P4mm barium titanate (100) deposited on Fm-3m holmium monosulfide (100) / ML-r²SCAN+rVV10 (remark: this method failed a lab check) / work of separation per unit area 2.15 J/m²
P63/mmc SrAgP(0001) deposited on Immm Na2PtO2(001) / ML-r²SCAN+rVV10 (remark: this method failed a lab check) / work of separation per unit area 0.98 J/m²
Fd-3m YPt2(111) deposited on Im-3m iron(100) / ML-r²SCAN+rVV10 (remark: this method failed a lab check) / work of separation per unit area 3.53 J/m²
F-43m CuBr(110) on Pmmn Cu3Sn(021) / ML-r²SCAN+rVV10 (remark: this method failed a lab check) / work of separation per unit area 0.79 J/m²
Pm-3m YMg(110) on Fm-3m GeTe(100) / ML-r²SCAN+rVV10 (remark: this method failed a lab check) / work of separation per unit area 1.95 J/m²
Fm-3m NiSi2(111) on P21/m NbSe3(001) / ML-r²SCAN+rVV10 (remark: this method failed a lab check) / work of separation per unit area 0.82 J/m²
P63/mmc Mg(10-10) on I-42d CuInS2(110) / ML-r²SCAN+rVV10 (remark: this method failed a lab check) / work of separation per unit area 1.22 J/m²
C2/c tantalum pentoxide (111) deposited on Pm-3m strontium titanate (100) / ML-r²SCAN+rVV10 (remark: this method failed a lab check) / work of separation per unit area 1.48 J/m²